In place of calculations or measurements, all entries below give a machine-learned model's estimate of what the named method would yield. Some random noise has been added.

According to ML-predicted r2SCAN, the dopant segregation energy (positive if the dopant prefers the semiconductor interior to every interface site) for the Cr_i defect where Ta meets Si(001) (remark: an idealized interface) equals about -3.0 eV.
The short answer is that the ML-predicted r2SCAN solute segregation energy (energy with the dopant at its preferred interface site less that with it in the semiconductor) for an interface between TiNi2Ga and SiGe(001) containing a single Hf interstitial (remark: an idealized interface) is about -3.60 eV.
The short answer is that the ML-predicted r2SCAN interface segregation energy (lowest-energy interface site minus semiconductor bulk site) for Zr at an interstitial site at the Si(001) face beneath a layer of PtSn2 (relaxed from COD 1539835) (remark: an idealized interface) is -2.0 eV.
With exchange and correlation described by ML-predicted r2SCAN, the solute segregation energy (energy with the dopant at its preferred interface site less that with it in the semiconductor) for a single S atom replacing Si at the plane of contact between TiPt8 (relaxed from COD 1522696) and Si(110) (remark: an idealized interface) is about -1.91 eV.
Our ML-predicted r2SCAN estimate of the dopant segregation energy for substitutional Al on the Si site at the plane of contact between amorphous ScTaO4 and Si(001) (remark: an idealized interface; a learned potential made the glass) is about -0.9 eV.
With exchange and correlation described by ML-predicted r2SCAN, the segregation energy per atom (most stable interface position minus a position inside the semiconductor) for one Hf atom in an interstitial position at the Si(001) face beneath a layer of Nb3Pt (relaxed from COD 1538015) (remark: an idealized interface) is -3.04 eV.
At the ML-predicted r2SCAN level, the interface segregation energy (referenced to the dopant inside the semiconductor, negative if the best interface site attracts it) for the C interstitial at an interface site in the MoN/Si(110) stack (remark: an idealized interface) is -2.4 eV.
ML-predicted r2SCAN best-site segregation energy (interface minus semiconductor interior) for PdGa5 on Si(110) with substitutional As on the Si site at the interface (remark: an idealized interface): -1.05 eV.
System: the IrSn/Si(001) interface with a single Ni interstitial (remark: an idealized interface); functional: ML-predicted r2SCAN; segregation energy per dopant atom: -1.3 eV.
